Values estimated by a neural network for known or invented materials.

Pt$_5$Se$_4$(001) contact on BaZrO$_3$(100)
functional: ML-r2SCAN+rVV10 with HSE06 band edges
remark: this method failed a lab check
E$_c$ − E$_F$ at the interface: 2.7 eV

MgHg$_2$Se$_2$Te (space group Cmc2$_1$, orthorhombic)
functional: ML-r2SCAN
high-frequency dielectric constant: 8

Rb$_2$LaSb$_3$O$_{10}$ (space group Pnn2, orthorhombic)
functional: ML-r2SCAN
E$_f$: -2.0 eV atom⁻¹

MoPd in contact with a-HfO$_2$, interfacial oxygen 2 nm⁻²
functional: ML-r2SCAN
remark: a learned potential made the glass
rigid work of separation: 2.4 J/m2

Cu$_2$Sn$_5$ (space group I4/mmm, tetragonal), (001) face
functional: an ML model of the study of adsorption in HSE06 (starting from r2SCAN's structures)
ΔE$_{ads}$(NH$_3$) at the HSE06 level: -0.4 eV

interface of Al$_{0.3125}$Ga$_{0.6875}$As with GaAs$_{0.5}$Sb$_{0.5}$ on a (001) In$_{0.5625}$Al$_{0.4375}$P substrate
functional: ML-HSE06+SOC
remark: this method failed a lab check
hole barrier from Al$_{0.3125}$Ga$_{0.6875}$As into GaAs$_{0.5}$Sb$_{0.5}$: -0.7 eV

BeAs (space group R$\bar{3}$, rhombohedral), (11$\bar{2}$0) face
functional: an ML model of the study of adsorption in HSE06 (starting from r2SCAN's structures)
ΔE$_{ads}$(OH) at the HSE06 level: -0.8 eV

SnO (space group Pmn21), Cl on O's site
functional: an ML model of the study of a defect (r2SCAN+rVV10, against HSE06's band edges)
remark: further charges may be stable
formation energy of the defect with the Fermi level at mid-gap, under growth conditions that favour it: 1.7 eV

Ru(0001) on SiC(11−20) (4H structure)
functional: ML-r2SCAN+rVV10 with HSE06 band edges
E$_c$ − E$_F$ at the interface: 1.6 eV

R-3m Sb2Te3(0001) on Fm-3m SrF2(111)
functional: ML-r2SCAN+rVV10 with HSE06 band edges
hole barrier from Sb$_2$Te$_3$ into SrF$_2$: 4.7 eV

MgV$_2$Co$_3$Sb$_3$ (space group Cc, monoclinic), (13$\bar{3}$) face
functional: ML-r2SCAN
ionization potential (IP): 4.3 eV

a-Si–Ta–Zr–La–O (10.8 at.% Si, 10.5 at.% Ta, 8.9 at.% Zr, 1.6 at.% La and 68.2 at.% O)
functional: ML-r2SCAN
remark: a learned potential made the glass
static dielectric constant ε$_0$: 13